NbB(001)/hexagonal MoTe₂(0001) junction | ML-r2SCAN+rVV10 (remark: this method failed a lab check) | work of separation (WoS) 1.12 J/m^2
Te(101̄0)/SrTiO₃(100) junction | ML-r2SCAN+rVV10 (remark: this method failed a lab check) | work of separation (WoS) 0.37 J/m^2
Sr₂TiO₄(001)/Cu₂WS₄(001) junction | ML-r2SCAN+rVV10 (remark: this method failed a lab check) | work of separation (WoS) 0.37 J/m^2
P3121 GeO2(10-10) on Pna21 CdP2(100) | ML-r2SCAN+rVV10 (remark: this method failed a lab check) | work of separation (WoS) 1.35 J/m^2
YB₁₂(111)/tetragonal BaTiO₃(100) junction | ML-r2SCAN+rVV10 (remark: this method failed a lab check) | work of separation (WoS) 2.30 J/m^2
TaN(101̄0) [P6̄m2]/CaS(100) junction | ML-r2SCAN+rVV10 (remark: this method failed a lab check) | work of separation (WoS) 0.50 J/m^2
Pt(110)/CuAlSe₂(101) junction, fit 2 | ML-r2SCAN+rVV10 (remark: this method failed a lab check) | work of separation (WoS) 2.10 J/m^2
GaAs(110)/Ba₂ZnSb₂(010) junction | ML-r2SCAN+rVV10 (remark: this method failed a lab check) | work of separation (WoS) 0.54 J/m^2
Li(100)/NbPd₃(112) junction | ML-r2SCAN+rVV10 (remark: this method failed a lab check) | work of separation (WoS) 2.28 J/m^2
SiSe₂(100)/Au(111) junction | ML-r2SCAN+rVV10 (remark: this method failed a lab check) | work of separation (WoS) 0.52 J/m^2
I41/amd Mo2N(001) on Cmcm TaB(010) | ML-r2SCAN+rVV10 (remark: this method failed a lab check) | work of separation (WoS) 5.29 J/m^2
NbAs(101)/KLaO₂(0001) junction, fit 4 | ML-r2SCAN+rVV10 (remark: this method failed a lab check) | work of separation (WoS) 0.37 J/m^2